| Compound | Space group | Case | Method | Remark | Result |
|---|---|---|---|---|---|
| Ga₈Bi₇Sb | P-3m1, No. 164 | - | ML-r2SCAN | - | ρ(300 K) 50 uOhm cm |
| La4Ni7B10I3 | I4/mmm | - | ML-r2SCAN | - | free-carrier plasma frequency 2.61 eV |
| SiGe (Ge fraction 0.21875)/Sb₀.₉₃₇₅Ge₀.₀₆₂₅ heterostructure grown on Si₀.₅Ge₀.₅(001) | - | - | ML-HSE06+SOC | this method failed a lab check | conduction band offset E_c(second layer) − E_c(first layer) 0.26 eV |
| Fm-3m CsH(110) on Fm-3m CaF2(111) | - | - | ML-r2SCAN+rVV10 | this method failed a lab check | work of separation per unit area 0.35 J/m2 |
| Ca₅Cu₆Hg₄O₁₅ | Pnc2, No. 30 | - | ML-PBEsol+U | - | static k value 13.9 |
| Nd₃₅Mg₂Zr₃ | Fm-3m, No. 225 | - | ML-r2SCAN | - | free-carrier plasma frequency 1.90 eV |
| Ga3AsTe3S3 | R3m | - | ML-r2SCAN+rVV10 | - | CBM effective mass 0.38 m0 |
| Y₂Be₂O₅ | C2/c, No. 15 | - | ML-r2SCAN | - | static k value 20.2 |
| SrNi₂Se₃O₈Cu₂ | P2₁/c, No. 14 | - | ML-r2SCAN+U+rVV10 | - | formation enthalpy -1.22 eV per atom |
| Mo₂N | P-31m, No. 162 | Mo vacancy diffusion, path: the easiest | ML-r2SCAN on a learned potential's paths | - | migration energy barrier 2.32 eV |
| 4H-SiC(0001) covered by Nb₅Si₃ | - | - | ML-r2SCAN with HSE06 band edges | this method failed a lab check | n-SBH 1.27 eV |
| SrHf₃N₄ | R-3m, No. 166 | - | ML-r2SCAN | - | formation enthalpy -1.78 eV per atom |
| a-Ge₂₃.₂Zn₁₀.₁B₄.₁O₆₂.₆ | - | - | ML-r2SCAN+rVV10 | a learned potential made the glass | energy of formation ΔE_f -1.77 eV per atom |
| Ba₂MnPuS₅ | Cmcm, No. 63 | - | ML-r2SCAN+rVV10 | - | bulk elastic modulus 51.0 GPa |
| a-SiO₂/a-HfO₂ interface with Ge–Tl oxide interlayer (cation ratio 50:50) | - | - | ML-r2SCAN | a learned potential made the glass; this method failed a lab check; the HfO2 is largely crystalline | V_t shift -0.807 V |
| PdVS₄ | P2/m, No. 10 | - | ML-r2SCAN | - | shear modulus G 22.3 GPa |